Cd(0001)/scheelite-type BaWO4(101) was studied in ML-r2SCAN+rVV10 (remark: this method failed a lab check), where its ideal work of separation (W_sep) equals 0.41 J/m².

Within ML-r2SCAN+rVV10, amorphous Si65Zr24Al8Sr3 oxide (remark: a learned potential made the glass) is found to have an energy of formation ΔEf of -3.14 eV per atom.

Within ML-DFT-HSE06, NaRhP2O7 (P21/c) is found to have an optical permittivity ε_opt of 3.13.

Within an ML model of a dielectric-dependent hybrid with spin–orbit coupling, the KTaO3/SrSnO3 heterojunction, (001) orientation, at the in-plane lattice constant of KSbO3 (remark: this method failed a lab check) is found to have a conduction band step from KTaO3 to SrSnO3 of 0.39 eV.

the LuTaS4 homobilayer was studied in ML-r2SCAN+rVV10 (remark: this method failed a lab check), where its interfacial work of separation equals 0.268 J/m².

melt-quenched amorphous Ge0.08Sb0.05Te0.8Se0.07 was studied in ML-r2SCAN+D3 (remark: a learned potential made the glass), where its per-atom formation energy equals 0.07 eV per atom.

Sn(100)/scheelite-type PbWO4(001) was studied in ML-r2SCAN+rVV10 with HSE06 band edges, where its n-type Schottky barrier equals 1.13 eV.

Fm-3m RbI(110) on top of I-43d Bi4Si3O12(110) was studied in ML-r2SCAN+rVV10 with HSE06 band edges, where its valence band step from Bi4Si3O12 to RbI equals 0.73 eV.

Within ML-r2SCAN+rVV10, the P42/mnm TiO2(100)/6H SiC(10-10) interface (remark: this method failed a lab check) is found to have a separation work of 2.18 J/m².

Within ML-r2SCAN+rVV10, melt-quenched amorphous Zr–H (80 at.% Zr and 20 at.% H, 2.362 g/cc) (remark: a learned potential made the glass) is found to have an energy of formation ΔEf of -0.05 eV per atom.

amorphous Ge34S23Te31Se12 was studied in ML-r2SCAN+rVV10 (remark: a learned potential made the glass), where its energy of formation ΔEf equals -0.10 eV per atom.

Within ML-DFT-r2SCAN, Ti2Zr3Ge5 (Cmcm) is found to have a shear modulus of 72 GPa.

A neutral Ca vacancy in Ca8Gd15CuO32 (C2/m) (Ca-rich) was studied in ML-DFT-r2SCAN, where its E_form equals 8.46 eV.

the GaAs/GaAsSb (25% Sb) heterojunction, (110) orientation, at the in-plane lattice constant of In0.3125Al0.6875As was studied in ML-HSE06 with spin–orbit coupling (remark: this method failed a lab check), where its valence band step from GaAs0.75Sb0.25 to GaAs equals -0.19 eV.

a largely disordered LuNi gate on SiO2 was studied in ML-DFT-r2SCAN (remark: a learned potential made the glass; this method failed a lab check), where its Φm,eff equals 3.23 eV.

Within ML-DFT-r2SCAN, a dilute Pd solute in Pt (Fm-3m) is found to have an enthalpy of solution from the pure element of -0.21 eV.

amorphous Ta0.7Sm0.3O1.34N0.57 on 4H-SiC was studied in ML-r2SCAN with hybrid band edges (remark: a learned potential made the glass; this method failed a lab check; 4f levels left out), where its conduction-band offset ΔEc (barrier for electrons) equals -0.30 eV.

the interface between Ti3Ir and Si(001) was studied in ML-DFT-r2SCAN, where its interfacial energy equals 0.10 J/m².

A Cu vacancy defect (Vac_Cu) in tetragonal BeCu2SiS4 (P-42m) was studied in ML-DFT-HSE06 (remark: further charges may be stable), where its (0/−1) charge transition level above the VBM equals 0.13 eV.

Within ML-r2SCAN+U+rVV10, KRbV2Sn2Cl12 (P-421c) is found to have an average electron effective mass of 11.8 m₀.

Within ML-r2SCAN+rVV10 with HSE06 band edges, R-3c LaAlO3(10-14) on top of Fd-3m Ge(111) is found to have a valence band step from Ge to LaAlO3 of -4.14 eV.

melt-quenched amorphous Sb0.11Te0.07Se0.82 was studied in ML-r2SCAN+rVV10 (remark: a learned potential made the glass), where its volumetric mass density equals 4.64 g/cc.

The (010) surface of Sc3RuGe3 (Pnma) was studied in ML-DFT-r2SCAN, where its E_vac − EF equals 4.27 eV.

Within ML-r2SCAN+rVV10, monoclinic WY2N4 (Pc) is found to have a bulk elastic modulus of 135 GPa.